- 3C-SiC(001) covered by TiSb2: ML-r2SCAN with HSE06 band edges (remark: this method failed a lab check) barrier height Φ_Bn 0.29 eV
- 3C-SiC(001) covered by V3Pt: ML-r2SCAN with HSE06 band edges (remark: this method failed a lab check) barrier height Φ_Bn 0.42 eV
- Pd2Si on InAlP2(001): ML-r2SCAN with HSE06 band edges (remark: this method failed a lab check) barrier height Φ_Bn 1.25 eV
- BeTe(110) covered by Sc5Sn3: ML-r2SCAN with HSE06 band edges (remark: this method failed a lab check) barrier height Φ_Bn 1.24 eV
- InGaAs2(001) covered by ScZn: ML-r2SCAN with HSE06 band edges (remark: this method failed a lab check) barrier height Φ_Bn -0.30 eV
- ZnS(110) covered by Zr5Ge3: ML-r2SCAN with HSE06 band edges (remark: this method failed a lab check) barrier height Φ_Bn 1.04 eV
- O-terminated diamond(001) covered by Pt3Si: ML-r2SCAN with HSE06 band edges (remark: this method failed a lab check) barrier height Φ_Bn 3.04 eV
- CdTe(001) covered by CuGa2: ML-r2SCAN with HSE06 band edges (remark: this method failed a lab check) barrier height Φ_Bn 0.31 eV